These calculated values have been blurred a little, so none is exact.

For the vacancy–Sr complex (Vac_O–Sr_Hf) in HfO2 (Pca21), the double acceptor level (−2/−1) above Ev expected from approximate PBE0 is 5.30 eV.
With exchange and correlation described by approximate r2SCAN (VASP, relaxed), the segregation energy E_seg from the bulk for As for Si in the film (site 2, with 4 Ti, 2 Ge and 1 Si as neighbours) at a contact of amorphous Ti0.50(Si,Ge)0.50 on Si0.5Ge0.5, sample 21 is -1.1 eV.
The short answer is that the approximate HSE06 (VASP, unrelaxed, k points: 2) electron barrier height shift for a substitutional phosphorus impurity at the amorphous-Ni0.50Si0.50-on-Si contact (sample 2, atomic plane 1, Si site 3, first shell of 2 Ni and 2 Si) is about -0.29 eV.
The Gibbs energy of GB segregation that approximate DFT-r2SCAN assigns to phosphorus in hexagonal close-packed cobalt at 800 K is -0.15 eV.
Next is Co2B(101) deposited on Si(110) (remark: this method failed a lab check: a barrier's change between two metals on one substrate), where approximate r2SCAN+rVV10 with HSE06 band edges puts the n-type Schottky barrier at 0.54 eV.
Approximate DFT-r2SCAN puts the Eb (isolated defects minus complex) for (Si_Hf-Ti_Hf)[+1] from Si_Hf[+1] + Ti_Hf[0] for the Ti–Si complex (Ti_Hf–Si_Hf) in polar orthorhombic HfO2 (Pca21) at 0.3 eV.
Going by approximate DFT-r2SCAN, the E(d = 5.45 Å) − E(nearest pair) for q = -1 (lowest found) for the Sb–Pt complex (Sb_Si–Pt_Si) in diamond cubic Si (Fd-3m) should be about 0.45 eV.
Approximate r2SCAN+rVV10 ideal work of separation for the TmAu(110)/CaPtO3(110) interface (remark: this method failed a lab check: work of separation): about 5.1 J/m^2.
Result for C on Al's site next to La on Al's site in α-Al2O3 (R-3c), approximate DFT-HSE06 level, Eb (isolated defects minus complex) for neutral pair from neutral constituents: about 0.6 eV.
The approximate r2SCAN with HSE06 band edges number for the p-type Schottky barrier of Si(001) with an α-FeSi2 overlayer, with O segregated at the interface (remark: this method failed its lab check) is 0.11 eV.
For a Σ3(112) CSL boundary in W hosting nitrogen in interstitial void no. 1, we find the approximate r2SCAN (Ansatz, on a learned potential's structure, mesh ang: 24) per-defect segregation energy to be about -1.9 eV.
This section concerns a vertical In2Se3-tet/GaSe heterostructure of monolayers (remark: this method failed a lab check: barrier for holes), whose VBO (GaSe − In2Se3-tet) in approximate r2SCAN+rVV10 with HSE06 band edges is about -0.6 eV.
The approximate DFT-HSE06 data give the Eb (isolated defects minus complex) for Fermi level at the host's own trapped hole's level for Mg on Ga's site next to Sn on Ga's site in beta-Ga2O3 (C2/m) as about -0.32 eV.
Approximate DFT-r2SCAN double donor level (+1/+2) above Ev for the N–Ga complex (N_O–Ga_Mg) in MgO (Fm-3m): about -0.11 eV.
For the ΔE (substituting for Ga in bulk In0.5Ga0.5As, relative to the main interface site) of the B-for-Ga or B-for-In substitution at the heterointerface of In0.5Ga0.5As on (001)-oriented InP (1.43 × 10¹⁴ atoms per square centimeter), approximate DFT-HSE06 yields about 0.12 eV.
The predicted p-type Schottky barrier for Ta(110) deposited on MgB7(010) (remark: this method failed a lab check: a barrier's change between two metals on one substrate), using approximate r2SCAN+rVV10 with HSE06 band edges, is 1.61 eV.
For Vac_Ni-mediated Ge_Ni diffusion in fcc Ni, we find the approximate DFT-r2SCAN binding energy of the solute-vacancy pair (positive when bound) to be 0.23 eV.
